Machine-learning estimates, not calculations

Calculations on interstitial Cr next to interstitial Cu in MgO [Fm-3m] with surrogate hybrid DFT (HSE06) (remark: shallow levels aren't counted) yield a trap depth E_c − E_t (3+/2+) of 3.78 eV.
With surrogate hybrid DFT (HSE06), we obtain for indium replacing carbon next to magnesium replacing silicon (In(C)–Mg(Si)) in 4H-silicon carbide (remark: shallow levels aren't counted) a trap depth E_c − E_t (+/0) of 2.16 eV.
With ML-hybrid DFT (HSE06), we obtain for Cr on Si's site next to interstitial H in zinc-blende SiGe [F-43m] (an ordered alloy) (remark: shallow levels aren't counted) a trap depth E_c − E_t (+/-) of 0.56 eV.
With ML-estimated hybrid DFT (HSE06), we obtain for arsenic replacing hafnium next to scandium replacing hafnium (As(Hf)–Sc(Hf)) in ferroelectric orthorhombic hafnia (remark: shallow levels aren't counted) a trap depth E_c − E_t (2-/4-) of 1.09 eV.
With ML-predicted hybrid DFT (HSE06), we obtain for Al on C's site next to interstitial Cu in C [Fd-3m] (remark: shallow levels aren't counted) a trap depth E_c − E_t (-/2-) of 0.21 eV.
With ML-predicted hybrid DFT (HSE06), we obtain for interstitial lithium next to interstitial lithium (Li(i)–Li(i)) in monoclinic zirconium dioxide (remark: shallow levels aren't counted) a trap depth E_c − E_t (2+/0) of 0.43 eV.
Calculations on gallium replacing scandium next to interstitial sodium (Ga(Sc)–Na(i)) in cubic scandia [Ia-3] with estimated hybrid DFT (HSE06) (remark: shallow levels aren't counted) yield a trap depth E_c − E_t (+/-) of 0.8 eV.
Calculations on potassium replacing calcium next to magnesium replacing calcium (K(Ca)–Mg(Ca)) in fluorite calcium fluoride with ML-predicted hybrid DFT (HSE06) (remark: shallow levels aren't counted) yield a trap depth E_c − E_t (+/0) of 8.43 eV.